Machine-learning estimates, not calculations

4H-SiC [P63mc], nearest-neighbour configuration of Te occupying one C site and P substituting for C; ML-HSE06; binding energy (positive if they attract) (Fermi level at the valence band's top) -0.91 eV
monoclinic HfO2 [P21/c], interstitial F beside interstitial Cr; ML-predicted HSE06 (remark: shallow levels aren't counted); transition level above valence band (+1/0) 3.08 eV
silicon, complex of a Be_Si substitution and Ga in place of one Si atom; estimated HSE06; energy lowering upon pairing, Be_Si(-2) + Ga_Si(-1) → Be_Si–Ga_Si(-3) -1.13 eV
θ-Al2O3, Sb on Al moving with a neighbouring V_Al, q = -3; ML-estimated HSE06; activation energy for migration 2.88 eV
wurtzite GaN, interstitial Co next to interstitial O; surrogate HSE06; equilibrium binding energy at the valence band's top 0.36 eV
Hf0.5Zr0.5O2 in hafnia's polar orthorhombic form, with Hf and Zr in alternate (001) planes, W on the Zr sublattice adjacent to substitutional Mg on the Zr site; ML-estimated HSE06; binding energy (positive if they attract) (Mg_Zr(+1) + W_Zr(+2) → Mg_Zr–W_Zr(+3)) 0.1 eV